Calculated results with some random noise added

{"compound": "HfO2", "system": "S(i) in the +2 charge state, monoclinic", "method": "approximate r2SCAN", "rate-limiting migration barrier (within the (1 0 0) plane) [eV]": 2.32}